Surrogate-model predictions for known or invented materials (not calculations):

Within ML-DFT (r2SCAN), a (101̄)-oriented surface of Li₂CS₃ [P2₁/m] (from the bulk band edges) is found to have an E_vac − E_VBM of 5.4 eV. Within ML-r²SCAN+rVV10, a (100)-oriented surface of Sb₂S₃ [Pnma] (from the bulk band edges) is found to have an E_vac − E_VBM of 5.6 eV.